ML estimates for known or invented materials.

With ML-r²SCAN, we obtain for Cu2Ni3Pt3 [Pmmm] a formation energy per atom including spin-orbit coupling of -0.10 eV atom⁻¹.
With ML-r²SCAN+rVV10, we obtain for CuGaSSe [I2_12_12_1] (T = 300 K) an upper cut-off frequency enclosing 90% of the integrated spectral thermal conductivity κ(ω) of 70.6 1/cm.
Calculations on LaIrIn2 [Cmcm] with ML-r²SCAN yield a ρ·λ of 18.7 ×10⁻¹⁶ Ω m².
Calculations on Hf2Pt(CN)4Br2 [P2_1/c] with ML-r²SCAN yield a predicted change in band gap per unit volumetric strain of 2.26 eV.